Approximate values from a learned model for possibly hypothetical materials (not simulated directly):

[ML-r2SCAN with HSE06 band edges] strontium orthostannate (Sr2SnO4) [Cmce, orthorhombic], In dopant on a Sn site (InSn) (remark: further charges may be stable): transition level above valence band (0/-1) = 1.3 eV
[ML-HSE06] Ag2Cu2SBr8 [P31c, trigonal]: estimated band gap = 0.9 eV
[ML-r²SCAN] Ti3Tc4TaSc2 [I4/mmm, tetragonal]: estimated band gap = 0.0 eV
[ML-HSE06] Hf3Mo4S14 [P312]: estimated band gap = 1.2 eV
[ML-r²SCAN] NiZn2Al [P3m1]: plasma frequency = 6.3 eV
[ML-r2SCAN with HSE06 band edges] YAlO3 [P63cm], interstitial O, in the growth that favours it most (remark: further charges may be stable): formation energy with Fermi level in mid gap = 1.5 eV
[ML-DD-RSH-CAM] copper gallium sulfide (CuGaS2) [P-4m2, tetragonal], native S interstitial (S_i) (remark: further charges may be stable): transition level above valence band (0/-1) = 2.0 eV
[ML-HSE06] GdTaO4 [I41/a], (101) surface, from the bulk band edges: ionization energy = 6.5 eV